ML estimates

NbGaZn<sub>2</sub> (space group P4/mmm, #123) by ML-r²SCAN → reflectivity at 650 nm 43.1 %
RbF·2H<sub>2</sub>O (space group Pmc2<sub>1</sub>, #26) by ML-r²SCAN → binding energy of the electron polaron 207 meV